Neural-network predictions for real and hypothetical materials (not calculations):

Calculations on P6/mmm YCu5(11-21) on Fm-3m Al(111), fit 2 with ML-r²SCAN+rVV10 (remark: this method failed a lab check) yield a work of separation of 2.8 J m⁻².